Neural-network predictions for known or invented materials.

Crystal, Functional, Remark, Conduction offset (film less substrate) [eV]
CdF2 (110)/MgO (100) stack, ML-r2SCAN+rVV10 with HSE06 band edges, -, -3.86
BiOCl (001)/CdGeAs2 (100) stack, ML-r2SCAN+rVV10 with HSE06 band edges, -, -0.44
Ca2SnO4 (010)/NiF2 (100) stack, ML-r2SCAN+rVV10 with HSE06 band edges, -, -0.99
P-3m1 BaMg2As2(0001) on P-4m2 AlInAs2(112) [zincblende (110)], ML-r2SCAN+rVV10 with HSE06 band edges, -, 0.04
cubic ZnS (110)/CsPbCl3 (100) stack, ML-r2SCAN+rVV10 with HSE06 band edges, -, 1.17
CaMg2As2 (0001)/Cu3AsS4 (110) stack, ML-r2SCAN+rVV10 with HSE06 band edges, -, 1.30
Pm-3m LaAlO3(110) on F-43m ScAuSn(110), ML-r2SCAN+rVV10 with HSE06 band edges, -, 0.48
Ta2O5 (100)/Ca2SiO4 (100) stack, ML-r2SCAN+rVV10 with HSE06 band edges, -, -1.92
I4/mmm Bi2O2Se(101) on F-43m AlAs(100), ML-r2SCAN+rVV10 with HSE06 band edges, -, -1.86
R-3m MgB9N(0001) on P4/nmm BiOCl(001), ML-r2SCAN+rVV10 with HSE06 band edges, -, 1.74
CaMg2Bi2 (0001)/CaIn2P2 (10-10) stack, ML-r2SCAN+rVV10 with HSE06 band edges, -, -0.61
Fm-3m BaTe(100) on Fd-3m Ge(100), ML-r2SCAN+rVV10 with HSE06 band edges, -, -0.11
Pnma Sb2S3(100) on I4/mcm BaTe2(112), ML-r2SCAN+rVV10 with HSE06 band edges, -, -0.64
"I4/mmm La2O2Te(101) on I4/mmm K2HgO2(001), fit 2", ML-r2SCAN+rVV10 with HSE06 band edges, -, 1.64
orthorhombic BiVO4 (010)/Cu2GeSe3 (010) stack, ML-r2SCAN+rVV10 with HSE06 band edges, -, 0.18
LiNbO3 (11-20)/K3OI (100) stack, ML-r2SCAN+rVV10 with HSE06 band edges, -, 0.18
R-3m KLuS2(0001) on P-3m1 Tm2O2S(0001), ML-r2SCAN+rVV10 with HSE06 band edges, 4f levels left out, 2.53
SrO (100)/CdTe (100) stack, ML-r2SCAN+rVV10 with HSE06 band edges, -, 2.11
Fm-3m Cs2TeCl6(111) on P63/mmc BN(0001), ML-r2SCAN+rVV10 with HSE06 band edges, -, -2.26
Si (100)/BaTi2O5 (10-1) stack, ML-r2SCAN+rVV10 with HSE06 band edges, -, 0.25
Pmc21 AlInN2(100) [wurtzite (11-20)] on P63/mmc BN(0001), ML-r2SCAN+rVV10 with HSE06 band edges, -, -2.45
Pnma SrCaSi(001) on R-3m Sb2Te3(0001), ML-r2SCAN+rVV10 with HSE06 band edges, -, 0.88
"P63mc CdSe(10-10) on I4/mmm SrO2(001), fit 2", ML-r2SCAN+rVV10 with HSE06 band edges, -, -2.60
"Sr3GeO (100)/CaMg2Bi2 (01-11) stack, lattice match 2", ML-r2SCAN+rVV10 with HSE06 band edges, -, 0.26
SiO2 (001) [I-42d]/K2MgH4 (001) stack, ML-r2SCAN+rVV10 with HSE06 band edges, -, -0.34
HgI2 (001)/NaI (100) stack, ML-r2SCAN+rVV10 with HSE06 band edges, -, -2.81
InTaO4 (110)/cubic ZrO2 (110) stack, ML-r2SCAN+rVV10 with HSE06 band edges, -, -0.19
Fm-3m SrO(100) on Fm-3m PbSe(100), ML-r2SCAN+rVV10 with HSE06 band edges, -, 2.75
LiF (100)/RuGa2 (111) stack, ML-r2SCAN+rVV10 with HSE06 band edges, -, 5.00
BiSe2 (10-1)/CaMg2P2 (0001) [P-3m1] stack, ML-r2SCAN+rVV10 with HSE06 band edges, -, -1.49
RuAl2 (001)/SnSb2Te4 (0001) stack, ML-r2SCAN+rVV10 with HSE06 band edges, -, 0.82
NaBr (100)/Si (111) stack, ML-r2SCAN+rVV10 with HSE06 band edges, -, 1.03